Cu23O12 (Pc) | ML-r2SCAN+U | predicted dE_g^dir/d ln V -0.33 eV
Pmc21 InGaN2(110) [wurtzite (10-10)] on Pnnm FeP2(001) | ML-r2SCAN+rVV10 | interface dipole potential -0.69 eV
triclinic C8H7NdO9 (P-1, #2) | ML-r2SCAN+rVV10 shifted to the HSE06 gap | long-wavelength refractive index 1.68
Y5Bi3O12 (Im-3m), at 300 K | ML-r2SCAN meta-GGA | constant-volume heat capacity 2.24 MJ/(m³ K)
Re4IrN (P-6m2) | ML-r2SCAN meta-GGA | electronic density of states at the Fermi level N(E_F) 0.425 per eV per atom
monoclinic MgSi2O2(PO4)2 (P21/c, #14), H in an interstitial position (H_i) | ML-HSE06 hybrid DFT (remark: further charges may be stable) | (+1/0) defect level below the bottom of the conduction band 2.67 eV
orthorhombic CaLaGeBi2C (C222, #21) | ML-r2SCAN+rVV10 | mean imaginary part of the interband dielectric function from 800 to 2500 nm 16.9
La3Si2O7Cl3 (R-3m) | ML-r2SCAN meta-GGA | minimum lattice contribution to the thermal conductivity 0.96 W/mK